# Properties predicted by machine learning for known or invented materials (not calculations)

Compound  Space group  Method  Remark  Result
Rh4Zn3Ge  Pmmm  ML-r2SCAN meta-GGA  -  elastic shear modulus 88 GPa
interface between Pd(001) and LaInO3(001) (orthorhombic perovskite type)  -  ML-r²SCAN+rVV10  this method failed a lab check  interfacial cleavage energy 1.7 J/m^2